Surrogate-model predictions

fcc Ag(110) with a trigonal Ag2F(10-10) overlayer
functional: ML-r²SCAN+rVV10
work of separation: 1.66 J/m2

cubic BAs(110) with a L12 CuAu3(110) overlayer
functional: ML-r²SCAN+rVV10
remark: this method failed a lab check: work of separation
work of separation: 1.74 J/m2

hexagonal Pt2B(0001) with a hexagonal Ti2InN(0001) overlayer
functional: ML-r²SCAN+rVV10
work of separation: 6.31 J/m2

orthorhombic ZrPtGe(001) with a fcc Co(111) overlayer
functional: ML-r²SCAN+rVV10
work of separation: 3.67 J/m2